Estimated by a model fitted to DFT

ML-estimated r2SCAN+rVV10 predicts that CoB(001)/Cu3Ge(001) has a work of separation of 3.35 J/m².
ML-estimated r2SCAN+rVV10 predicts that MoP(10-11)/MgF2(100) (remark: this method failed a lab check: work of separation) has a work of separation of 0.63 J/m².
ML-estimated r2SCAN+rVV10 predicts that HoTl(111)/HfW2(111) has a work of separation of 4 J/m².
ML-estimated r2SCAN+rVV10 predicts that C2/m NbSb2(10-1) on Pm-3m TmTl(100) has a work of separation of 2.41 J/m².
ML-estimated r2SCAN+rVV10 predicts that Cu2ZnSiTe4(110)/RbO(001) has a work of separation of 0.38 J/m².
ML-estimated r2SCAN+rVV10 predicts that Cmcm Pd3Te2(110) on F-43m ZnSe(111)B (remark: this method failed a lab check: work of separation) has a work of separation of 1.13 J/m².
ML-estimated r2SCAN+rVV10 predicts that Fm-3m Ni(110) on P4/nmm BiOI(001) (remark: this method failed a lab check: work of separation) has a work of separation of 0.9 J/m².
ML-estimated r2SCAN+rVV10 gives Nb3Te(110)/MgO(100) (remark: this method failed a lab check: work of separation) a work of separation of 1.41 J/m².
ML-estimated r2SCAN+rVV10 gives Cu15Si4(100)/Ca4P2O(001) (remark: this method failed a lab check: work of separation) a work of separation of 1.69 J/m².
ML-estimated r2SCAN+rVV10 predicts that Ag(111)/ThP(100) has a work of separation of 1.57 J/m².
ML-estimated r2SCAN+rVV10 predicts that P63/mmc Sr(0001) on P4/mmm MnIr(112) has a work of separation of 2.55 J/m².
ML-estimated r2SCAN+rVV10 gives Fm-3m LaN(100) on I4/m Ba2CaWO6(110) a work of separation of 1.31 J/m².
ML-estimated r2SCAN+rVV10 predicts that Hf(10-10)/Ba2ZnAs2(010) (remark: this method failed a lab check: work of separation) has a work of separation of 1.33 J/m².
ML-estimated r2SCAN+rVV10 gives Pnma Ni2Si(001) on P42/mnm TaO2(100) a work of separation of 1.98 J/m².
ML-estimated r2SCAN+rVV10 predicts that Pm-3m HoTl(110) on Cmcm ScSi(010) has a work of separation of 1.87 J/m².
ML-estimated r2SCAN+rVV10 gives Nb3Se4(10-10)/Cu(100) a work of separation of 1.61 J/m².
ML-estimated r2SCAN+rVV10 predicts that VN(100)/SrTl(100) has a work of separation of 1.36 J/m².
ML-estimated r2SCAN+rVV10 predicts that YB12(100)/HfN(100) has a work of separation of 3.12 J/m².
ML-estimated r2SCAN+rVV10 predicts that W2C(010)/Ag3PO4(110) (remark: this method failed a lab check: work of separation) has a work of separation of 2.63 J/m².
ML-estimated r2SCAN+rVV10 gives Cmcm ZrSi2(010) on Ima2 Sr2In2O5(100) (remark: this method failed a lab check: work of separation) a work of separation of 3.38 J/m².
ML-estimated r2SCAN+rVV10 gives PrHg(111)/PbI2(0001) (remark: this method failed a lab check: work of separation) a work of separation of 1.11 J/m².
ML-estimated r2SCAN+rVV10 gives Ta(110)/Co2FeSi(100) a work of separation of 5.25 J/m².
ML-estimated r2SCAN+rVV10 gives Rb2PtCl6(111)/TlErS2(0001) a work of separation of 0.2 J/m².
ML-estimated r2SCAN+rVV10 predicts that FeAl6(111)/Ag2BaSnS4(001) (remark: this method failed a lab check: work of separation) has a work of separation of 1.14 J/m².
ML-estimated r2SCAN+rVV10 predicts that DyNiSb(110)/HfS3(001) has a work of separation of 1.28 J/m².
ML-estimated r2SCAN+rVV10 predicts that ZrSe2(0001)/Ca4P2O(001) has a work of separation of 0.64 J/m².
ML-estimated r2SCAN+rVV10 predicts that NiSi2(110) (fluorite structure) covered by Sr(111) (remark: this method has passed no lab check, and failed one on pairs that react) has a work of separation of 2.07 J/m².
ML-estimated r2SCAN+rVV10 gives LuPd(100)/W5Si3(100) a work of separation of 3.37 J/m².
ML-estimated r2SCAN+rVV10 gives Fd-3m ZrMo2(100) on Pm-3m ZrRu(100) a work of separation of 4.94 J/m².
ML-estimated r2SCAN+rVV10 gives Ru2Si(010)/PdAs2(110) a work of separation of 2.62 J/m².
ML-estimated r2SCAN+rVV10 gives Fd-3m CoAl2O4(100) on R-3m CuCrO2(1-102) a work of separation of 1.97 J/m².
ML-estimated r2SCAN+rVV10 gives Be(0001) on BaO(001) (rock salt structure) (remark: this method failed a lab check: a work of adhesion's change between two substrates) a work of separation of 0.72 J/m².